Estimated by a model fitted to DFT

| compound | space group | system | theory | remark | result |
|---|---|---|---|---|---|
| polar orthorhombic HfO2 | - | one Y atom in place of a host Hf atom and S occupying one O site on neighbouring sites | ML-predicted HSE06 | - | binding energy of the pair in charge state +1 0.54 eV |
| SiC | F-43m | Fe migration by the interstitial mechanism, 3C, charge +1 | ML-predicted r2SCAN | - | migration enthalpy 2.51 eV |
| θ-Al2O3 | - | N on O's site next to interstitial Li | ML-HSE06 | - | energy gain upon N_O(0) + Li_i(+1) → N_O–Li_i(+1) 0.04 eV |
| wurtzite GaN | - | extra Be atom between lattice sites and S at a site normally held by N on neighbouring sites | ML-estimated HSE06 | - | pair binding energy at total charge +3 -1.13 eV |
| In0.5Ga0.5As, with In and Ga in alternate (001) planes (the real alloy is mostly random) | - | first-neighbour pair formed by one Sn atom in place of a host In atom and Al on the In sublattice | ML-predicted HSE06 | - | binding energy, neutral complex from neutral partners -0.05 eV |
| monoclinic ZrO2 | - | substitutional Se on the O sublattice diffusing with a O vacancy in the 0 charge state | ML-predicted r2SCAN | - | hopping barrier for long-range diffusion 2.79 eV |
| 2H-AlN | - | one Ga atom in place of a host Al atom paired with the Mn interstitial at nearest-neighbour distance | surrogate HSE06 | - | defect-pair binding energy for Ga_Al(0) + Mn_i(-1) → Ga_Al–Mn_i(-1) 0.28 eV |
| B4 ZnO | - | complex of O replacing a Zn atom and Zr on the Zn site | ML-estimated HSE06 | shallow levels aren't counted | transition level above valence band (+1/0) 1.63 eV |
| alpha-quartz SiO2 | - | vacant Si site beside Y substituting for Si | estimated HSE06 | shallow levels aren't counted | thermodynamic charge transition level (-2/-3) from the valence band 6.2 eV |
| bulk 2H-MoS2 | - | As-on-Mo substitution immediately neighbouring substitutional Hf on the Mo site | surrogate HSE06 | - | E_B (neutral) 0.62 eV |
| Hf0.5Zr0.5O2 in hafnia's polar orthorhombic form, with Hf and Zr in alternate (001) planes | - | nearest-neighbor pair of interstitial Co and W replacing a Hf atom | ML-predicted HSE06 | shallow levels aren't counted | CBM-referenced depth of ε(-1/-2) 0.79 eV |
| rutile SnO2 | - | 1NN complex of one Co atom in an interstitial position with the Ta-on-Sn substitution | estimated HSE06 | shallow levels aren't counted | (+4/+3) level measured from the valence band maximum 0.31 eV |
| rutile GeO2 | - | Na interstitial beside substitutional Ge on the O sublattice | ML-HSE06 | - | binding energy, neutral complex from neutral partners 1.71 eV |
| crystalline InGaZnO4, with Ga and Zn ordered in rows | - | nearest-neighbour pair of Sn occupying one Ga site and Be occupying one Ga site | ML-predicted HSE06 | - | binding energy (positive if they attract) (Be_Ga(-1) + Sn_Ga(+1) → Be_Ga–Sn_Ga(0)) 0.52 eV |
| Nb | Im-3m | interstitial B atoms, bcc | ML-estimated r2SCAN | - | migration barrier 1.01 eV |
| rutile TiO2 | - | complex of a Re atom occupying a Ti site and substitutional Te on the O sublattice | estimated HSE06 | - | complex binding energy for total charge -1 0.42 eV |
| Ga2O3 | C2/m | vacancy-assisted Se on O sites (with V_O) in charge state +2, β-phase | estimated r2SCAN | - | activation energy for migration 2.44 eV |
| TaC | Fm-3m | vacancy-mediated Zr diffusion, rock-salt, on C's site, paired with a vacancy of C | ML-predicted r2SCAN | - | rate-limiting migration barrier 4.01 eV |
| MgO | Fm-3m | Ga replacing a Mg atom paired with Mn on the Mg site | surrogate HSE06 | - | stabilization energy of the pair in Ga_Mg(-1) + Mn_Mg(-1) → Ga_Mg–Mn_Mg(-2) 0.11 eV |
| Ge | Fd-3m | vanadium migration by the interstitial mechanism, diamond-cubic, charge 0 | estimated r2SCAN | - | migration barrier 0.85 eV |
| h-BN | P63/mmc | Nb_B-V_N pair | ML-predicted HSE06 | - | binding energy (attraction positive) for Nb_B(-1) + v_N(-1) → Nb_B–v_N(-2) 4.16 eV |
| bixbyite In2O3 | - | complex of an Ag_In substitution and Cl replacing an O atom | ML-predicted HSE06 | - | binding energy (positive if they attract) (Fermi level at the host's own trapped hole's level) 0.17 eV |
| HfSiO4 | I41/amd | nearest-neighbor pair of Sn substituting for Si and Be on the Si site | ML-HSE06 | shallow levels aren't counted | thermodynamic -2/-4 level above the valence band 6.3 eV |
| diamond cubic Si | - | single Cr interstitial and Mo occupying one Si site side by side | estimated HSE06 | - | binding energy (positive if they attract) (Mo_Si(0) + Cr_i(0) → Mo_Si–Cr_i(0)) 0.79 eV |
| ZnSe | F-43m | interstitially diffusing Ge in the 0 charge state, zinc-blende | ML-estimated r2SCAN | - | activation energy for migration 0.66 eV |
| rock-salt TiN | - | Na on Ti moving with a neighbouring V_Ti | ML-r2SCAN | - | migration barrier 3.55 eV |
| CdTe | - | La_Cd–V_Cd pair in charge state -1, zinc-blende | estimated r2SCAN | - | kinetic barrier to long-range diffusion 1.66 eV |
| hexagonal La2O3 | - | Be on La's site next to Te on O's site | ML-estimated HSE06 | - | binding energy (positive if they attract) (Be_La(-3) + Te_O(0) → Be_La–Te_O(-3)) 1.64 eV |
| zinc-blende GaSb | - | complex of a vacant Ga site and the Cu interstitial at nearest-neighbour separation | ML-predicted HSE06 | - | neutral complex dissociation energy 1.47 eV |
| zircon, ZrSiO4 | - | 1NN complex of an interstitial Mn atom with one Na atom in an interstitial position | surrogate HSE06 | - | complex binding energy, Mn_i(+4) + Na_i(+1) → Mn_i–Na_i(+5) -1.11 eV |